Estimates, from a fitted model

Columns: ML-estimated longitudinal acoustic velocity [m/s]; ML-estimated Debye temperature [K]
NiMo$_{2}$ [Fd$\bar{3}$m, no. 227] is 6084 439
Nd$_{2}$Si$_{2}$Er$_{4}$Mg$_{3}$Ge$_{4}$ is 4800 340
Ag$_{0.9}$Li$_{0.1}$BiSe$_{2}$ is 3000 166
CaMg(GeO$_{3}$)$_{2}$ is 6628 519
Li6ZnCd5Se3O18 is 4900 357